As discussed, the ML-estimated Debye temperature of Sc₀.₂AgSnBi₀.₈S₄ is 238 K. As discussed, the ML-estimated band gap of KCu2AsS4 is 2.38 eV.